ML-DFT-r2SCAN gives amorphous La51Zr32Hf17 oxide (remark: a learned potential made the glass) a static dielectric constant of 24. ML-DFT-r2SCAN gives amorphous AgSbTe (atomic ratio Ag:Sb:Te = 4:49:47) (remark: a learned potential made the glass) a static dielectric constant of 42. ML-DFT-r2SCAN gives amorphous Zn82Al9Zr9 oxide (remark: a learned potential made the glass) a static dielectric constant of 13. ML-DFT-r2SCAN gives amorphous Si71Ni22Al7 oxide (remark: a learned potential made the glass) a static dielectric constant of 4.9. ML-DFT-r2SCAN gives amorphous ZrAlAsSe (atomic ratio Zr:Al:As:Se = 22:20:7:51) (remark: a learned potential made the glass) a static dielectric constant of 16. ML-DFT-r2SCAN gives amorphous W73Mo20La7 oxide (remark: a learned potential made the glass) a static dielectric constant of 11. ML-DFT-r2SCAN predicts that amorphous In₃₀.₇Ge₅.₉Zn₂.₈O₆₀.₆ (remark: a learned potential made the glass) has a static dielectric constant of 15. ML-DFT-r2SCAN predicts that amorphous Si₁₄.₂Al₁₃.₄Ca₁₁.₉O₆₀.₅ (remark: a learned potential made the glass) has a static dielectric constant of 8. ML-DFT-r2SCAN predicts that amorphous Si59B21Ta20 oxide (remark: a learned potential made the glass) has a static dielectric constant of 5.4. ML-DFT-r2SCAN gives amorphous La₁₆.₂Hf₁₄.₄Ti₅.₄O₆₄ (remark: a learned potential made the glass) a static dielectric constant of 22. ML-DFT-r2SCAN predicts that amorphous Si₂₇.₇Sn₅.₇O₆₆.₇ (remark: a learned potential made the glass) has a static dielectric constant of 4.8. ML-DFT-r2SCAN gives amorphous Zn₁₆.₅Sc₁₃.₉La₁₃O₅₆.₇ (remark: a learned potential made the glass) a static dielectric constant of 20.